Estimated by a model fitted to DFT

monoclinic ZrHfO4 (Pc), substitutional Al impurity at the Zr site adjacent to a substitutional W impurity at the Zr site, alloy with ordered site occupancy; surrogate HSE06; binding energy (positive if they attract) (Al_Zr(-1) + W_Zr(-1) → Al_Zr–W_Zr(-2)): -0.06 eV
cuprite Cu2O (Pn-3m), interstitial vanadium diffusion, +5 charge state; ML-predicted HSE06; migration barrier: 1.01 eV
AlN, substitutional Li impurity at the Al site adjacent to a substitutional Sn impurity at the Al site; ML-predicted HSE06; binding energy (positive if they attract) (Li_Al(-2) + Sn_Al(-1) → Li_Al–Sn_Al(-3)): -0.57 eV
rutile SnO2 (P4_2/mnm), Fe_i diffusion, neutral; ML-estimated r²SCAN; migration barrier: 0.41 eV
MgO (Fm-3m), F on O's site next to interstitial Cr; ML-HSE06; binding energy (positive if they attract) (F_O(+1) + Cr_i(+1) → F_O–Cr_i(+2)): -0.37 eV
4H-SiC, substitutional Sb impurity at the C site adjacent to a substitutional Se impurity at the Si site; surrogate HSE06; binding energy (positive if they attract) (Sb_C(+1) + Se_Si(0) → Sb_C–Se_Si(+1)): 0.76 eV
alpha-quartz SiO2 (P3221), Mg on Si's site next to a vacancy of Si; estimated HSE06 (remark: shallow levels aren't counted); transition level above valence band (+1/0): 1.05 eV
monoclinic HfO2 (P2_1/c), interstitial Cu atom adjacent to an interstitial H atom; estimated HSE06; binding energy (positive if they attract) (Cu_i(-1) + H_i(-1) → Cu_i–H_i(-2)): 0.15 eV
ZnO, substitutional Ca impurity at the Zn site adjacent to an O vacancy defect; ML-predicted HSE06; binding energy (positive if they attract) (Ca_Zn(0) + v_O(+2) → Ca_Zn–v_O(+2)): 0.09 eV
theta-Al2O3, interstitial Fe atom adjacent to an interstitial K atom; surrogate HSE06; binding energy (positive if they attract) (Fe_i(+2) + K_i(+1) → Fe_i–K_i(+3)): -0.83 eV
cubic C (Fd-3m), substitutional Al impurity adjacent to a substitutional Se impurity; surrogate HSE06; binding energy (positive if they attract) (Al_C(-1) + Se_C(+1) → Al_C–Se_C(0)): 1.04 eV
hexagonal La2O3 (P-3m1), I_i diffusion, +1 charge state; estimated HSE06; migration barrier: 0.97 eV
anatase TiO2 (I41/amd), La on Ti's site next to S on O's site; ML-estimated HSE06 (remark: shallow levels aren't counted); transition level above valence band (+3/+1): 2.13 eV
Ge, interstitial vanadium diffusion, neutral; estimated r²SCAN; migration barrier: 0.96 eV
hafnon (HfSiO4), substitutional Ag impurity at the Si site adjacent to an O vacancy defect; ML-estimated HSE06; binding energy (positive if they attract) (Fermi level at the valence band's top): 1.43 eV
h-BN (P63/mmc), Si on N's site next to Ti on B's site; surrogate HSE06 (remark: shallow levels aren't counted); transition level above valence band (+4/+3): 0.13 eV